| formula | space group | system | theory | percentage contribution of tunneling to thermal conductivity |
|---|---|---|---|---|
| triclinic molybdenum tetrachloride | P1̄ | at 300 K | ML-r2SCAN+U+rVV10 | 8.1 |
| AgZnInS3 | Cm | at 300 K | ML-r2SCAN+rVV10 | 4.8 |
| triclinic CdKP₄I₃Br₈ | P1̄ | at 300 K | ML-r2SCAN+rVV10 | 36.6 |
| triclinic In₂MgTe₂S₂ | P1 | at 300 K | ML-r2SCAN+rVV10 | 0.7 |